Estimated by a model fitted to DFT

1. α-Ti3AlC2 (0001)/monoclinic tantalum diantimonide (10-1) junction: ML-r2SCAN+rVV10 work of separation 2.7 J/m²